Estimated by a model fitted to DFT

monoclinic HfO2, barium-chromium pair (Ba_Hf–Cr_i) / ML-HSE06 (remark: shallow levels aren't counted) / charge-state transition level (0/−) referenced to the VBM: 3.35 eV
alpha-Al2O3, arsenic-rhenium pair (As_O–Re_Al) / ML-HSE06 (remark: shallow levels aren't counted) / charge-state transition level (2−/3−) referenced to the VBM: 7.85 eV